Within ML-r²SCAN+rVV10, monoclinic BeBiP in P2₁/c, monoclinic is found to have a compression modulus of 54 GPa.

Within ML-r²SCAN+rVV10, triclinic Cu₂Sb₂Se₇SnZr in P1̄, triclinic is found to have a compression modulus of 35 GPa.

Within ML-DFT-r2SCAN, monoclinic CCr₆Mg₂Sr in C2/m, monoclinic is found to have a compression modulus of 64 GPa.

triclinic Pt₂Rh₈V in P1̄, triclinic was studied in ML-r²SCAN+rVV10, where its compression modulus equals 288 GPa.